Machine-learning estimates (not first-principles results).

At the ML-DFT (r2SCAN) level, Ir21Sn2Ge6 [Fm-3m, #225] shows a first moment of the normalized phonon density of states of 143 1/cm.
At the ML-DFT (r2SCAN) level, CeZn5In2AsO9 [I4mm] shows a DOS(EF) of 0.089 per eV per atom.
At the ML-r2SCAN+U level, PbAs2F6 [C2/m] (at 300 K) shows a median heat-carrier speed of 1.60 km s⁻¹.
At the ML-r2SCAN, against HSE06's band edges level, gold incorporated on the zinc sublattice in ZnPbO3 [Pnma, #62] shows a deepest defect energy level (above the VBM or below the CBM, whichever is closer) of 0.327 eV.
At the ML-r2SCAN+rVV10 level, CaAt2 [P-3m1, #164] shows an electron mass m* in the basal (ab) plane of 0.54 mₑ.
At the ML-DFT (r2SCAN) level, a (100)-oriented Ag2PO4 surface [P-1, #2] shows an E − E_VBM of occupied surface states of 0.162 eV.
According to ML-DFT (r2SCAN), Rb2Li2SnO4 [P-1, #2] has a mean acoustic wave velocity of 2.60 km s⁻¹.
According to ML-r2SCAN with HSE06 band edges, YTe on AlGaN2(0001) (remark: this method failed a lab check) has an EF − Ev at the interface of 3.42 eV.
At the ML-DFT (r2SCAN) level, Hf2InFe5 [Amm2] shows a worst-axis ρ0λ of 27.2 ×10⁻¹⁶ Ω m².
According to ML-r2SCAN with HSE06 band edges, palladium incorporated on the germanium sublattice in Cd2GeSiP4 [I-4, #82] (remark: further charges may be stable) has a (0/−) acceptor level below the conduction band of 1.10 eV.
At the ML-DFT (r2SCAN) level, Sr3CdO4 [Cmmm, #65] shows a highest polar longitudinal optical phonon frequency of 479 1/cm.
According to ML-r2SCAN with spin–orbit coupling, C12H18Cl2N2O2 [P-1, #2] has a r2SCAN gap with SOC of 3.37 eV.
According to ML-DFT (r2SCAN), SrSnAs2 [I-42d, #122] (at 300 K) has a thermal diffusivity α (lattice only) of 0.53 mm²/s.
According to ML-r2SCAN+rVV10, O5HF4V [P-1] has an energy difference between the first and second conduction bands of 0.03 eV.
At the ML-DFT (r2SCAN) level, Rb2Ni3Se4 [Fddd, #70] shows a hydrostatic bulk modulus of 25 GPa.
According to ML-DFT (r2SCAN), Ca3Ag2In4 [C2/m, #12] has an ε′(633 nm) of -9.3.